Calculated results with some random noise added

approximate HSE06 gives the nearest-neighbour pair of substitutional Al on the Si site and an extra O atom between lattice sites in 4H-SiC a binding energy at E_F = the conduction band's bottom of -0.63 eV.
approximate HSE06 predicts that the F_O-V_O pair in HfO2 in Pca21 has a ε(+3/+2) above the valence band maximum of 3.36 eV.
approximate HSE06 predicts that a nearest-neighbor pair of Y on the Zr site and an Al atom occupying a Zr site in monoclinic ZrO2 (remark: the host may rearrange around Al_Zr–Y_Zr(0)) has a E_B (neutral) of 2.03 eV.